# Learned estimates of DFT results for materials that may not exist (not first-principles results)

Crystal; Symmetry; Method; Birefringence at long wavelengths
Lu2Cu2O2SeS; P4mm, No. 99; ML-r²SCAN shifted to the HSE06 gap; 0.09
MnGa4O8; C2/m, No. 12; ML-r²SCAN+U shifted to the HSE06 gap; 0.14
KCu2H3Se2O10; C2/m, No. 12; ML-r²SCAN shifted to the HSE06 gap; 0.08
Sr2Zn3F10; C2/m, No. 12; ML-r²SCAN shifted to the HSE06 gap; 0.007
B12H22Ge2; P21/c; ML-r²SCAN+rVV10 shifted to the HSE06 gap; 0.08
Tl2AgScCl6; R-3, No. 148; ML-r²SCAN+rVV10 shifted to the HSE06 gap; 0.020
Nd3MoO7; Pm, No. 6; ML-r²SCAN shifted to the HSE06 gap; 0.08
KSnIO6; P6322, No. 182; ML-r²SCAN shifted to the HSE06 gap; 0.07
O11H15N5S; P-1, No. 2; ML-r²SCAN+rVV10 shifted to the HSE06 gap; 0.17
CdAg(CO3)2; C2/c, No. 15; ML-r²SCAN shifted to the HSE06 gap; 1.0
Mo3O4(OH)2; P21/c, No. 14; ML-r²SCAN+U shifted to the HSE06 gap; 0.22
Rb2Pd3Se4; Fddd, No. 70; ML-r²SCAN shifted to the HSE06 gap; 0.12